* Mg4Cd9Sn3C3S13 (R3m), C vacancy: ML-r2SCAN with HSE06 band edges (remark: further charges may be stable) charge-state transition level (+1/0) referenced to the VBM 0.8 eV
* Ca2Nd2O5 (No. 12): ML-r2SCAN G-modulus 54 GPa
* bilayer NbMoSe4: ML-r2SCAN+rVV10 (remark: this method failed a lab check) separation energy per unit area 0.37 J m-2
* LuB2 on an InGaAs2(001) substrate: ML-r2SCAN interfacial energy γ 0.7 J m-2
* Ti5Si4 (No. 92), neutral Ti vacancy, μ_Ti at the Ti-rich limit: ML-r2SCAN E_f 3.1 eV
* amorphous Sn69Zn18Ge13 oxide: ML-r2SCAN+rVV10 (remark: a learned potential made the glass) elastic modulus 116 GPa
* LiCa2CuSeS2 (R-3m): ML-r2SCAN (remark: without LO-TO splitting) highest Γ-point phonon frequency 366 1/cm
* R-3m HgIn(11-20) on P4/nmm LaSF(101), fit 3: ML-r2SCAN+rVV10 (remark: this method failed a lab check) work of separation per unit area 0.6 J m-2
* SrSi on a diamond(100) substrate: ML-r2SCAN with HSE06 band edges (remark: this method failed a lab check) n-type SBH 4.1 eV
* Ge3Sb4Te3 (No. 160): ML-r2SCAN+rVV10 estimated band gap 0.0 eV
* Cu(111)/Al-terminated Ti2AlN(0001) (211 MAX structure) interface: ML-r2SCAN+rVV10 (remark: this method failed a lab check) interface separation energy 3.4 J m-2
* Zn2In2O5 (No. 33), paired Zn-on-In and In-on-Zn antisites, charge: 0: ML-r2SCAN energy required to interchange two atoms on nearby lattice sites 0.5 eV
* Y3PuSe4Cl4 (P4mm): ML-r2SCAN me* 9 m_0
* (110)-oriented Sr2Gd6Cu6Ru3 surface (No. 229): ML-r2SCAN vacuum work function 2.9 eV
* β-Al1.25Ga0.75O3/β-In0.25Ga1.75O3 on β-Al0.75Ga1.25O3(010): an ML model of a dielectric-dependent hybrid + spin-orbit coupling (remark: this method failed a lab check) valence band step from β-In0.25Ga1.75O3 to β-Al1.25Ga0.75O3 -0.1 eV
* GaN channel with an a-B0.9Ta0.1O1.6 dielectric: ML-r2SCAN with hybrid band edges (remark: a learned potential made the glass; this method failed a lab check) conduction band offset (CBO, B0.9Ta0.1O1.6 relative to GaN) 3.4 eV